Machine-learning estimates (not first-principles results)

We ran ML-r2SCAN+rVV10 on bilayer TaMn2I3 (remark: this method failed a lab check) and found that its work of adhesion is 0.26 J/m2. We ran ML-r2SCAN+rVV10 on a stack of two SrI2 monolayers (remark: this method failed a lab check) and found that its work of adhesion is 0.18 J/m2. We ran ML-r2SCAN+rVV10 on a stack of two YCBr monolayers (remark: this method failed a lab check) and found that its work of adhesion is 0.23 J/m2. When bilayer Fe2Ge2O5(OH)4 (space group 1) is calculated with ML-r2SCAN+rVV10 (remark: this method failed a lab check), the work of adhesion is 0.51 J/m2. We ran ML-r2SCAN+rVV10 on a stack of two CrBr3 monolayers (remark: this method failed a lab check) and found that its work of adhesion is 0.20 J/m2. When a stack of two TaOsTe4 monolayers is calculated with ML-r2SCAN+rVV10 (remark: this method failed a lab check), the work of adhesion is 0.36 J/m2. We ran ML-r2SCAN+rVV10 on a stack of two CuTe2Cl monolayers (remark: this method failed a lab check) and found that its work of adhesion is 0.33 J/m2. When a stack of two La2SO6 monolayers is calculated with ML-r2SCAN+rVV10 (remark: this method failed a lab check), the work of adhesion is 0.38 J/m2. When bilayer TiSiTe is calculated with ML-r2SCAN+rVV10 (remark: this method failed a lab check), the work of adhesion is 0.46 J/m2. When a stack of two HgPSe3 monolayers is calculated with ML-r2SCAN+rVV10 (remark: this method failed a lab check), the work of adhesion is 0.27 J/m2. When bilayer PtI2 is calculated with ML-r2SCAN+rVV10 (remark: this method failed a lab check), the work of adhesion is 0.31 J/m2. We ran ML-r2SCAN+rVV10 on a stack of two Mn(ClH)2 monolayers (remark: this method failed a lab check) and found that its work of adhesion is 0.22 J/m2. When bilayer Cr2Te2Se is calculated with ML-r2SCAN+rVV10 (remark: this method failed a lab check), the work of adhesion is 0.36 J/m2. We ran ML-r2SCAN+rVV10 on a stack of two CuTe2I monolayers (remark: this method failed a lab check) and found that its work of adhesion is 0.30 J/m2. When a stack of two HfZrS6 monolayers is calculated with ML-r2SCAN+rVV10 (remark: this method failed a lab check), the work of adhesion is 0.32 J/m2. We ran ML-r2SCAN+rVV10 on a stack of two Ag2S3O10 monolayers (remark: this method failed a lab check) and found that its work of adhesion is 0.27 J/m2. When bilayer TaRhSe4 is calculated with ML-r2SCAN+rVV10 (remark: this method failed a lab check), the work of adhesion is 0.34 J/m2. When a stack of two PdSeI2 monolayers is calculated with ML-r2SCAN+rVV10 (remark: this method failed a lab check), the work of adhesion is 0.29 J/m2. When a stack of two NbGaSe2 monolayers is calculated with ML-r2SCAN+rVV10 (remark: this method failed a lab check), the work of adhesion is 0.36 J/m2. When a stack of two Ti2AsSe2 monolayers is calculated with ML-r2SCAN+rVV10 (remark: this method failed a lab check), the work of adhesion is 0.37 J/m2. When a stack of two InAgCl4 monolayers is calculated with ML-r2SCAN+rVV10 (remark: this method failed a lab check), the work of adhesion is 0.22 J/m2. When a stack of two Nb2PdTe6 monolayers is calculated with ML-r2SCAN+rVV10 (remark: this method failed a lab check), the work of adhesion is 0.36 J/m2. When a stack of two SrCl2O4 monolayers is calculated with ML-r2SCAN+rVV10 (remark: this method failed a lab check), the work of adhesion is 0.32 J/m2. When a stack of two Cr3Te4 monolayers is calculated with ML-r2SCAN+rVV10 (remark: this method failed a lab check), the work of adhesion is 0.39 J/m2. When a stack of two Bi2SeS2 monolayers is calculated with ML-r2SCAN+rVV10 (remark: this method failed a lab check), the work of adhesion is 0.27 J/m2. We ran ML-r2SCAN+rVV10 on a stack of two GaNH3F3 monolayers (remark: this method failed a lab check) and found that its work of adhesion is 0.54 J/m2. When bilayer CrBr3 (group 12) is calculated with ML-r2SCAN+rVV10 (remark: this method failed a lab check), the work of adhesion is 0.20 J/m2. We ran ML-r2SCAN+rVV10 on a stack of two MgAsSe3 monolayers (remark: this method failed a lab check) and found that its work of adhesion is 0.24 J/m2. We ran ML-r2SCAN+rVV10 on a stack of two YI3 monolayers (remark: this method failed a lab check) and found that its work of adhesion is 0.17 J/m2. When bilayer B2S2O9 is calculated with ML-r2SCAN+rVV10 (remark: this method failed a lab check), the work of adhesion is 0.24 J/m2. When a stack of two V3Se2 monolayers is calculated with ML-r2SCAN+rVV10 (remark: this method failed a lab check), the work of adhesion is 0.42 J/m2.